Rough figures, taken from calculations and perturbed at random

1. InGaZnO4 (indium gallium zinc oxide) (space group P2/m), silicon-on-gallium substitution adjacent to a hafnium-on-indium substitution (SiGa–HfIn), ordered alloy: approximate HSE Eb (n-type limit, EF = Ec, positive means attraction) -0.13 eV
2. wurtzite GaN (space group P6_3mc), zinc-on-gallium substitution adjacent to a silicon-on-gallium substitution (ZnGa–SiGa): approximate HSE Eb (p-type limit, EF = Ev, positive means attraction) 0.21 eV